{"compound": "MgGe₃B₇C₃", "space_group": "C2/c, no. 15", "system": "C monovacancy (V_C)", "method": "an ML model of the study of a defect (r2SCAN, against HSE06's band edges)", "remark": "further charges may be stable", "formation energy of the defect with the Fermi level at mid-gap, under growth conditions that favour it [eV]": 3.0}
{"compound": "Ga₃Ba₃SbGe₂O₁₄", "space_group": "P321, no. 150", "system": "H at an interstitial site (Hᵢ)", "method": "an ML model of the study of a defect (r2SCAN, against HSE06's band edges, with one trapped carrier's self-interaction removed)", "remark": "further charges may be stable", "formation energy of the defect with the Fermi level at mid-gap, under growth conditions that favour it [eV]": 0.2}
{"compound": "TlAgGeS₄", "space_group": "I-4, no. 82", "system": "Tl monovacancy (V_Tl), Δμ at the growth limit of lowest defect ΔH_f", "method": "ML-r2SCAN with HSE06 band edges", "remark": "further charges may be stable", "energy of defect formation with the Fermi level at the gap centre [eV]": 1.9}
{"compound": "ZrI₂", "space_group": "P2₁/m, no. 11", "system": "I-site Te (Te_I), Δμ at the growth limit of lowest defect ΔH_f", "method": "ML-r2SCAN+rVV10 with HSE06 band edges", "remark": "further charges may be stable", "energy of defect formation with the Fermi level at the gap centre [eV]": 0.4}